{"compound": "CoO3Sn2", "space_group": "Cc", "method": "ML-r2SCAN+rVV10", "estimated band gap [eV]": 0.80}
{"compound": "Ni(C2H8N2)(C2O4)", "space_group": "P-1", "method": "ML-r2SCAN+rVV10", "remark": "without LO-TO splitting", "highest optical phonon frequency at Γ [1/cm]": 3480}
{"compound": "AsAuK2Mg", "space_group": "P6_3/mmc", "system": "Sc-for-K substitution (ScK), under the most favorable growth conditions for the defect", "method": "ML-r2SCAN with HSE06 band edges", "remark": "further charges may be stable", "E_form (E_F at midgap) [eV]": 1.69}
{"compound": "film of Y0.6Ta0.4O1.9 on InAlAs2", "method": "ML-r2SCAN with hybrid band edges", "remark": "a learned potential made the glass; this method failed a lab check", "CBO (Y0.6Ta0.4O1.9 relative to InAlAs2) [eV]": 1.56}
{"compound": "PrHg(110)/Sr3BiN(100) interface, coincidence cell 2", "method": "ML-r2SCAN+rVV10 with HSE06 band edges", "remark": "this method failed a lab check; 4f levels left out", "n-type Schottky barrier [eV]": 0.36}
{"compound": "amorphous Pb42Al38Mg20 oxide", "method": "ML-r2SCAN with HSE06's shift", "remark": "a learned potential made the glass; this method failed a lab check", "estimated Tauc band gap [eV]": 3.24}
{"compound": "Br2Ca6FN3", "space_group": "C2/c", "method": "ML-r²SCAN", "estimated band gap [eV]": 2.69}
{"compound": "pyrochlore Cd2O7Ta2", "system": "Mg-for-O substitution (MgO)", "method": "ML-r2SCAN with HSE06 band edges", "remark": "further charges may be stable", "ε(1−/0) − E_v [eV]": 3.19}